Formula  Symmetry  Case  Functional  Remark  Result
amorphous As57Sc33Ta10 oxide  -  -  ML-r2SCAN  a learned potential made the glass  formation energy per atom (ΔEf) -2.54 eV/atom
BaMoN3  C2/m, no. 12  -  ML-r2SCAN  without LO-TO splitting  highest phonon wavenumber at q = 0 (without LO–TO splitting) 1122 cm^-1
interface between YNi and AlGaAs2(110)  -  -  ML-r2SCAN  -  interfacial energy -1.11 J/m^2
Th4P3Se  I4/mmm, no. 139  -  ML-r2SCAN+rVV10  -  shear modulus 54 GPa
Sr3Y3AlTe2O15  I-4  (110) surface  ML-r2SCAN  -  IP 4.90 eV
amorphous Al54La32Bi14 oxide  -  -  ML-r2SCAN+rVV10  a learned potential made the glass  formation energy per atom (E_form) -3.15 eV/atom
ZnSi2 (103)  P43212, no. 96  from the bulk band edges  ML-HSE06  -  IP 5.34 eV
Bi23OsO37  P1, no. 1  -  ML-r2SCAN  -  bulk modulus K 42.4 GPa
Ti6NiCu2  P-62m, no. 189  -  ML-r2SCAN  -  shear modulus 47.2 GPa
TiGeSe4  Cmc21, no. 36  v_Ti defect  ML-DD-RSH-CAM  further charges may be stable  charge-state transition level (0/-1) referenced to the VBM 0.42 eV
Mg3Pd9Pb2Au2  R-3m, no. 166  -  ML-r2SCAN  -  predicted energy band gap 0.00 eV
Ag2MgGeTe4 (103)  I-4, no. 82  -  ML-RPBE  -  RPBE adsorption energy of H 0.37 eV
AgZn2InS4  I-42m, no. 121  v_S defect, under the most favorable growth conditions for the defect  ML-r2SCAN with HSE06 band edges  further charges may be stable  formation energy with the Fermi level at midgap 1.95 eV
junction between KNbO3 and Ba0.5Ca0.5TiO3, coherently strained to (001)-oriented SrHf0.25Ti0.75O3  -  -  an ML model of a dielectric-dependent hybrid with spin–orbit coupling  this method failed a lab check  valence-band edge of KNbO3 above that of Ba0.5Ca0.5TiO3 -0.17 eV
ScSnF7  P21/c, no. 14  -  ML-r2SCAN  -  predicted energy band gap 6.06 eV
LaRu2SiIn  Pmma, no. 51  -  ML-r2SCAN  -  shear modulus 44.1 GPa